Estimates for ideal, clean interfaces

{"compound": "orthorhombic LaRh(010) on hexagonal Re(10-10)", "method": "ML-r²SCAN+rVV10", "interface separation energy [J m-2]": 2.93}
{"compound": "monoclinic B4C(010) on hexagonal BaAgP(10-10)", "method": "ML-r²SCAN+rVV10", "interface separation energy [J m-2]": 1.62}
{"compound": "P6/mmm NbAu2(10-11) on Pm-3m TbMg(100)", "method": "ML-r²SCAN+rVV10", "interface separation energy [J m-2]": 3.28}
{"compound": "interface between Os(0001) and Sr-ended SrMoO3(001)", "method": "ML-r²SCAN+rVV10", "remark": "this method has passed no lab check, and failed one on pairs that react", "work of interfacial separation per unit area [J m-2]": 1.44}
{"compound": "tetragonal AlInAs2(100) [zincblende (110)] on tetragonal BaTiO3(210)", "method": "ML-r²SCAN+rVV10", "interface separation energy [J m-2]": 0.93}
{"compound": "hexagonal NbN(10-12) on monoclinic CaGa4O7(100)", "method": "ML-r²SCAN+rVV10", "remark": "this method failed a lab check: work of separation", "interface separation energy [J m-2]": 2.95}
{"compound": "Ca(111) on PbWO4(001) (scheelite structure)", "method": "ML-r²SCAN+rVV10", "remark": "this method failed a lab check: a work of adhesion's change between two substrates", "work of interfacial separation per unit area [J m-2]": 1.48}
{"compound": "cubic TmMg(110) on CsCl-type TmTl(110)", "method": "ML-r²SCAN+rVV10", "interface separation energy [J m-2]": 2.3}
{"compound": "CsCl-type ThTe(110) on orthorhombic InBr(010)", "method": "ML-r²SCAN+rVV10", "remark": "this method failed a lab check: work of separation", "interface separation energy [J m-2]": 0.77}
{"compound": "R-3m Ba2NF(01-12) on Cmcm InVO4(010)", "method": "ML-r²SCAN+rVV10", "interface separation energy [J m-2]": 0.99}
{"compound": "cubic K2Se(111) on trigonal Mg4Ta2O9(0001)", "method": "ML-r²SCAN+rVV10", "interface separation energy [J m-2]": 1.36}
{"compound": "interface between Ce(111) and LaScO3(010)", "method": "ML-r²SCAN+rVV10", "remark": "this method failed a lab check: a work of adhesion's change between two substrates", "work of interfacial separation per unit area [J m-2]": 2}
{"compound": "tetragonal Ba2OTe(001) on PbFCl-type BaHBr(001)", "method": "ML-r²SCAN+rVV10", "interface separation energy [J m-2]": 0.2}
{"compound": "WC-type MoP(0001) on orthorhombic Pd3B(001)", "method": "ML-r²SCAN+rVV10", "interface separation energy [J m-2]": 4.01}
{"compound": "cubic ZrB12(111) on body-centered tetragonal In(101)", "method": "ML-r²SCAN+rVV10", "interface separation energy [J m-2]": 1.72}
{"compound": "Pm-3m TiRu(111) on P42/mnm IrO2(100)", "method": "ML-r²SCAN+rVV10", "interface separation energy [J m-2]": 4.95}